Learned estimates of DFT results for materials that may not exist.

- Rb3CdB5O10 (space group P2_1/c, no. 14), neutral O vacancy defect (Vac_O), in the oxygen-rich limit: ML-r²SCAN ΔEf 5.4 eV
- Y4Rh3Si (space group Pmm2, no. 25): ML-r2SCAN+rVV10 formation energy per atom -0.8 eV/atom
- TaPt3 on amorphous Al2O3: ML-r²SCAN (remark: a learned potential made the glass; this method failed a lab check) metal gate effective work function 4.8 eV
- La2FeMnO6 (space group P2_1/c, no. 14), 300 K: ML-r2SCAN+U κ_lat without phonon-isotope scattering 4 W/mK